Ta2Se on AlN(000-1)
functional: ML-r2SCAN with HSE06 band edges
remark: this method failed a lab check
n-type Schottky barrier: 3.00 eV

BaZn(SeO₃)₂ (No. 14)
functional: ML-HSE06
predicted band gap: 5.67 eV

Mo₂PTe (No. 194)
functional: ML-r2SCAN
bare plasma frequency ωpl: 3.77 eV

Ir (iridium) (No. 225), dilute Al dopant
functional: ML-r2SCAN
solution energy referenced to the solute's elemental chemical potential: -1.69 eV

sodium iodide (100) [Fm3̄m]/carbon(111) [Fd3̄m] heterostructure, fit 2
functional: ML-r2SCAN+rVV10 with HSE06 band edges
valence band step from C to NaI: -0.21 eV

Pd₄TiSi (No. 62)
functional: ML-r2SCAN
heat of formation: -0.68 eV atom⁻¹

amorphous Ge52In48 oxide
functional: ML-r2SCAN+rVV10
remark: a learned potential made the glass
tensile modulus: 89 GPa

non-crystalline Ga₀.₉La₀.₁O₁.₅
functional: ML-r2SCAN
remark: a learned potential made the glass
per-atom formation energy: -2.39 eV atom⁻¹

CdIn2As2Te (Imm2)
functional: ML-r2SCAN+rVV10
modulus of rigidity: 21.8 GPa

V2Si2Ge2O13 (R32)
functional: ML-r2SCAN
static relative permittivity: 6.03

interface of calcium stannate with sodium antimonate, pseudomorphic on LaAlO₃(001)
functional: an ML model of a dielectric-dependent hybrid + spin-orbit coupling
remark: this method failed a lab check
valence band step from NaSbO₃ to CaSnO₃: 0.36 eV

Zn (zinc) (No. 191), dilute B dopant
functional: ML-r2SCAN
solution energy referenced to the solute's elemental chemical potential: 1.73 eV

non-crystalline N₀.₄₁Si₀.₃₂H₀.₂₇ (ρ = 2.407 g/cm³)
functional: ML-r2SCAN+rVV10
remark: a learned potential made the glass
energy of formation ΔEf: -0.78 eV atom⁻¹

Mo3Ru(NH3)6(CN)6·2H2O (P-1)
functional: ML-r2SCAN+rVV10
heat of formation: -0.31 eV atom⁻¹

Y₅Ti₃Si₂Ge₆Mo₃Pd₄ (No. 71), (015) face
functional: ML-r2SCAN+rVV10
E_surf: 1.97 J/m2

non-crystalline Ge₁₂In₁₇Se₇₁
functional: ML-r2SCAN
remark: a learned potential made the glass
static dielectric constant: 13.0

Co3GaGe2 (P6/mmm), neutral Ge vacancy, Ge-rich
functional: ML-r2SCAN
ΔEf: 2.12 eV

Nd(ClH2SO3)3·2H2O (P-1)
functional: ML-HSE06
remark: 4f levels left out
predicted band gap: 6.35 eV

SrSn(010) [Cmcm]/magnesium(101̄1) [P6₃/mmc] stack
functional: ML-r2SCAN+rVV10
remark: this method failed a lab check
work of interfacial separation: 0.85 J/m2

Rb₂ZnSe₂ (No. 72)
functional: ML-r2SCAN
clamped-ion permittivity ε∞ computed with the r2SCAN functional: 3.92

non-crystalline Hf₀.₄₈Zr₀.₃₇Y₀.₁₅O₁.₉₂₅
functional: ML-r2SCAN with HSE06's shift
remark: a learned potential made the glass; this method failed a lab check
predicted band gap energy by the Tauc method: 5.26 eV

MoO₃ (molybdenum trioxide) (No. 7)
functional: ML-r2SCAN and r2SCAN+rVV10
high-frequency dielectric constant: 5.29

W (Pm-3n), dilute Zr solute
functional: ML-r2SCAN
solution energy referenced to the solute's elemental chemical potential: 0.54 eV

Zn4Ga5Al3O16 (Pmma), (100) surface, from the bulk band edges
functional: ML-r2SCAN
ionisation energy: 6.67 eV